Estimated by a model fitted to DFT

- rutile SnO2 in P42/mnm, B on Sn's site next to Ca on Sn's site: ML-predicted DFT-HSE06 Eb for B_Sn[0] + Ca_Sn[0] → (B_Sn–Ca_Sn)[0] (> 0 is attractive) 1.69 eV
- aluminum nitride, Fe at an interstitial site paired with Co at an interstitial site: ML-estimated DFT-HSE06 (remark: shallow levels aren't counted) (+3/+2) defect level above the top of the valence band 1.13 eV
- gallium(III) nitride, Ni at an interstitial site paired with a Ga self-interstitial: ML-predicted DFT-HSE06 (remark: shallow levels aren't counted) (+3/+1) defect level below the bottom of the conduction band 1.28 eV
- 2H-tungsten diselenide in #194, Mn at an interstitial site paired with W-site Hf: surrogate DFT-HSE06 Eb for Hf_W[-1] + Mn_i[+2] → (Hf_W–Mn_i)[+1] (> 0 is attractive) 2.17 eV
- zinc telluride, diffusion of Zn-site W via Zn vacancies, q=-1: ML-predicted DFT-r2SCAN migration barrier 1.74 eV
- alpha-quartz silicon dioxide in #154, O-site Te paired with Si-site Ag: surrogate DFT-HSE06 (remark: shallow levels aren't counted) (+3/+2) defect level above the top of the valence band 0.55 eV
- baddeleyite-type hafnium dioxide, Hf-site W paired with Hf-site W: ML-DFT-HSE06 Eb for W_Hf[0] + W_Hf[0] → (W_Hf–W_Hf)[0] (> 0 is attractive) 0.17 eV
- 4H-SiC in P63mc, B on C's site next to Sb on C's site: estimated DFT-HSE06 (remark: shallow levels aren't counted) (+2/+1) defect level above the top of the valence band 0.37 eV
- antiferrodistortive strontium titanium oxide, Ti-site Mg paired with Ti-site Cd: ML-estimated DFT-HSE06 Eb for EF = Ev + Eg/2 (> 0 is attractive) -0.31 eV
- β-Ga2O3 in C2/m, Sn on Ga's site next to interstitial N: estimated DFT-HSE06 Eb for Sn_Ga[+1] + N_i[-1] → (Sn_Ga–N_i)[0] (> 0 is attractive) 0.62 eV
- CuAu-I ordered In0.5Ga0.5As, Ga-site Ta paired with In-site Sc, ordered mixed crystal: ML-DFT-HSE06 Eb for p-type limit, EF = Ev (> 0 is attractive) 0 eV
- monoclinic ordered Hf0.5Zr0.5O2 in #7, Zr-site Sb paired with Zr-site Re, ordered mixed crystal: estimated DFT-HSE06 Eb for neutral pair from neutral constituents (> 0 is attractive) 0.32 eV
- silicon, Co at an interstitial site paired with a substitutional Ba atom: ML-estimated DFT-HSE06 Eb for Ba_Si[0] + Co_i[+1] → (Ba_Si–Co_i)[+1] (> 0 is attractive) 0.9 eV
- alpha-aluminium oxide in #167, F at an interstitial site paired with Cu at an interstitial site: estimated DFT-HSE06 Eb for Cu_i[+2] + F_i[-1] → (Cu_i–F_i)[+1] (> 0 is attractive) 1.3 eV
- beta-silicon nitride in #176, N vacancy paired with Si-site Ga: surrogate DFT-HSE06 (remark: shallow levels aren't counted) (-1/-2) defect level above the top of the valence band 3.96 eV
- Ge in Fd-3m, Ta migration by the interstitial mechanism, diamond-cubic, charge 0: ML-estimated DFT-r2SCAN migration barrier 1.84 eV
- zinc(II) oxide, Ni at an interstitial site paired with an O vacancy: ML-estimated DFT-HSE06 Eb for neutral pair from neutral constituents (> 0 is attractive) 0.53 eV
- monoclinic ZrO2 in P21/c, Al on Zr's site next to P on Zr's site: surrogate DFT-HSE06 (remark: shallow levels aren't counted) (+2/+1) defect level above the top of the valence band 0.59 eV
- 2H-MoS2 in P63/mmc, Ga on Mo's site next to O on S's site: ML-estimated DFT-HSE06 (remark: shallow levels aren't counted) (0/-1) defect level above the top of the valence band 0.18 eV
- gallium(III) arsenide, F at an interstitial site paired with Ga-site Mo: ML-predicted DFT-HSE06 (remark: shallow levels aren't counted) (0/-1) defect level above the top of the valence band 1.06 eV
- zinc-blende Si0.5Ge0.5 in #216, Ge vacancy paired with Si on the Ge site, ordered mixed crystal: estimated DFT-HSE06 (remark: shallow levels aren't counted) (-1/-2) defect level above the top of the valence band 0.76 eV
- monoclinic IGZO in #10, O self-interstitial paired with Ga-site Si, ordered mixed crystal: ML-DFT-HSE06 Eb for Si_Ga[+1] + O_i[-2] → (Si_Ga–O_i)[-1] (> 0 is attractive) 0.98 eV
- c-boron nitride, B-site Sn paired with N-site O: estimated DFT-HSE06 (remark: shallow levels aren't counted) (0/-2) defect level below the bottom of the conduction band 0.34 eV
- anatase titania, Cu at an interstitial site paired with Ti-site Nb: ML-DFT-HSE06 Eb for Nb_Ti[+1] + Cu_i[+1] → (Nb_Ti–Cu_i)[+2] (> 0 is attractive) -0.06 eV